Surrogate-model predictions

Q: What does ML-HSE06 give for the Al vacancy paired with a C atom at an interstitial site in θ-Al2O3?
A: The binding energy (positive if they attract) (v_Al(-2) + C_i(+1) → v_Al–C_i(-1)) is 4.48 eV.

Task: estimate the ML-estimated HSE06 result for N on C's site next to S on C's site in 3C-SiC [F-43m] (remark: shallow levels aren't counted).
Answer: ε(+3/+2) referenced to the valence band edge 1.77 eV

Task: estimate the surrogate HSE06 result for the F_O-Cu_i complex in α-quartz SiO2.
Answer: fixed-charge binding energy for F_O(-1) + Cu_i(-1) → F_O–Cu_i(-2) 0.07 eV

Q: What does ML-estimated HSE06 give for a complex of substitutional Y on the Mo sublattice and a Na interstitial in 2H-MoS2 [P63/mmc] (remark: shallow levels aren't counted)?
A: The 0/-1 level, VBM-referenced is 0.34 eV.

Task: estimate the estimated HSE06 result for the Li_Hf-Ti_Hf pair in ferroelectric orthorhombic HfO2 (remark: shallow levels aren't counted).
Answer: transition level above valence band (-1/-3) 1.7 eV

Task: estimate the ML-predicted HSE06 result for an O_i interstitial beside a potassium interstitial in Hf0.5Zr0.5O2 in hafnia's polar orthorhombic form, with Hf and Zr in alternate (001) planes.
Answer: binding energy at E_F = mid-gap 0.76 eV

Task: estimate the estimated HSE06 result for a single Ge atom replacing B adjacent to the B_N substitutional defect in h-BN [P63/mmc] (remark: shallow levels aren't counted).
Answer: energy of the +1/0 transition above the valence band top 2.04 eV

Q: What does estimated r2SCAN give for Mn_int(+4) in GeO2 (α-quartz)?
A: The long-range migration barrier is 0.87 eV.

Q: What does estimated HSE06 give for one Ca atom in place of a host Zr atom paired with substitutional Li on the Zr site at nearest-neighbour distance in monoclinic ZrO2?
A: The E_B (neutral) is 1.22 eV.

Q: What does ML-estimated HSE06 give for Al on Zn's site next to Sr on Zn's site in wurtzite ZnO?
A: The binding energy (positive if they attract) (Fermi level at the valence band's top) is 0.07 eV.

Task: estimate the ML-HSE06 result for interstitial H immediately neighbouring Sc substituting for Si in silicon.
Answer: binding energy (positive if they attract) (Sc_Si(-1) + H_i(+1) → Sc_Si–H_i(0)) 1.26 eV

Q: What does estimated HSE06 give for a nearest-neighbor pair of a Be atom occupying a Ga site and Ba replacing a Ga atom in hexagonal GaN (remark: shallow levels aren't counted)?
A: The 0/-1 level relative to the VBM is 1.13 eV.